All results below come from a machine-learned surrogate that estimates what the named method would give; none is a calculation or measurement. Some random noise has been added.

In the case of Mo(110) on CoSi(110) with C at 9.8 atoms per nm² where the two meet (remark: not checked against measurements), the work of separation (relaxed, with the impurity staying on whichever surface gives the lower energy) from estimated r²SCAN is 2.3 J/m^2.
For a carbon interstitial defect paired with a vanadium atom occupying a germanium lattice site in zinc-blende SiGe (modeled as an ordered alloy), the binding energy (positive if they attract) (between neutral defects) expected from estimated HSE06 is 2.9 eV.
The value we adopt for the estimated r²SCAN minimum segregation energy (interface minus semiconductor interior, at the most favourable site) of substitutional Zn in the interfacial region of HfN/Ge(110) (remark: an idealized interface) is about -0.29 eV.
The estimated HSE06 functional places the E<sub>b</sub> (> 0 is attractive) for neutral defects for Al replacing Y paired with interstitial vanadium in C-type yttrium(III) oxide at 2.0 eV.
Evaluating the E$_{b}$ for neutral pair from neutral constituents (energy cost of separating the pair) for N on S's site next to interstitial Fe in zinc-blende ZnS (F-43m) with estimated HSE06 gives about 3.3 eV.
What does estimated r²SCAN give for the interfacial work of separation (both surfaces relaxed, impurity retained by the one that binds it more strongly) of an interface holding Al at a dose of 7.0e14 cm^-2 between Co(0001) and tetragonal zirconia-structured ZrO<sub>2</sub>(001) (remark: not checked against measurements)? 1.5 J/m^2.
Note on the C4V cluster in elemental silicon (Si) after capturing a single Au interstitial (remark: all defects neutral): stepwise interstitial binding energy with estimated HSE06 is 4.2 eV.
Q: What is the estimated HSE06 complex binding energy (neutral pair from neutral constituents, positive if bound) for the complex formed by a chlorine-on-oxygen substitution and interstitial hydrogen in rutile TiO2? A: 0.1 eV.
In the case of Pt(111) on LiCl(110) with 0.82 ML of Al where the two meet (remark: this method failed a lab check: a work of adhesion's change between two substrates), the interfacial work of separation (both surfaces relaxed, impurity retained by the one that binds it more strongly) from estimated r2SCAN+rVV10 is 0.50 J/m^2.
For Ga on the Ge sublattice at the interface of VGe<sub>2</sub> on Ge(110) (remark: an idealized interface), the estimated r²SCAN dopant segregation energy (best interface site relative to the semiconductor interior, negative if the interface is preferred) is -0.30 eV.
